Ca₂ZnPt₃Sn₄ (P-4m2, No. 115)
functional: ML-r2SCAN meta-GGA
absorption cross section per particle volume (C_abs/V) for a small sphere immersed in water, 700 to 1350 nm: 6.6 μm²/μm³

Mg₉NbZnNi₅Rh₃ (P3m1, No. 156)
functional: ML-r2SCAN meta-GGA
absorption cross section per particle volume (C_abs/V) for a small sphere immersed in water, 700 to 1350 nm: 4.7 μm²/μm³

CrSe2 (Pnma)
functional: ML-r2SCAN meta-GGA
absorption cross section per particle volume (C_abs/V) for a small sphere immersed in water, 700 to 1350 nm: 11 μm²/μm³

ThLiTe (C2/m, No. 12)
functional: ML-r2SCAN+rVV10
absorption cross section per particle volume (C_abs/V) for a small sphere immersed in water, 700 to 1350 nm: 8.1 μm²/μm³

La₆MgTi₁₈Sb₂ (R3m, No. 160)
functional: ML-r2SCAN meta-GGA
absorption cross section per particle volume (C_abs/V) for a small sphere immersed in water, 700 to 1350 nm: 4.2 μm²/μm³

Ni6InAs (P4/mmm)
functional: ML-r2SCAN meta-GGA
absorption cross section per particle volume (C_abs/V) for a small sphere immersed in water, 700 to 1350 nm: 2.8 μm²/μm³

Rh5Ga2Pd2 (C2/m)
functional: ML-r2SCAN meta-GGA
absorption cross section per particle volume (C_abs/V) for a small sphere immersed in water, 700 to 1350 nm: 2.7 μm²/μm³

Ca3Au4Sn4 (Immm)
functional: ML-r2SCAN meta-GGA
absorption cross section per particle volume (C_abs/V) for a small sphere immersed in water, 700 to 1350 nm: 6.3 μm²/μm³

Ca2MgPd4Sb3 (P-4m2)
functional: ML-r2SCAN meta-GGA
absorption cross section per particle volume (C_abs/V) for a small sphere immersed in water, 700 to 1350 nm: 7.8 μm²/μm³

TaAlTe₂PdS₄ (P2/m, No. 10)
functional: ML-r2SCAN+rVV10
absorption cross section per particle volume (C_abs/V) for a small sphere immersed in water, 700 to 1350 nm: 5.1 μm²/μm³

HfTi₂Mn (P2₁/c, No. 14)
functional: ML-r2SCAN meta-GGA
absorption cross section per particle volume (C_abs/V) for a small sphere immersed in water, 700 to 1350 nm: 4.1 μm²/μm³

MoNi₂Pd₅ (Pbam, No. 55)
functional: ML-r2SCAN meta-GGA
absorption cross section per particle volume (C_abs/V) for a small sphere immersed in water, 700 to 1350 nm: 2.4 μm²/μm³